We used a machine-learned model to estimate what the named method would give for every value below; these are not calculations or measurements. Some random noise has been added.

The pair binding energy (> 0 is attractive) for neutral defects that surrogate HSE06 assigns to a N-on-Si substitution complexed with an O-on-Si substitution (N_Si–O_Si) in zinc-blende Si0.5Ge0.5 (No. 216, an ordered alloy) is 1.19 eV.
Applied to the Zn–N complex (Zn_i–N_i) in zinc-blende SiGe (F-43m, an ordered alloy), surrogate HSE06 gives the binding energy (neutral pair from neutral constituents, energy cost of separating the pair) as about 2.07 eV.
According to surrogate HSE06, the total cluster binding energy for a vacancy whose nearest neighbours include three Al and one Sb in germanium (remark: all defects neutral) equals 3.3 eV.
With surrogate HSE06, the sequential binding energy (energy with which the preformed neutral cluster holds one further neutral interstitial) for the complex formed when one Pt atom in an interstitial position joins a single B4V defect in Si is about 3.49 eV.
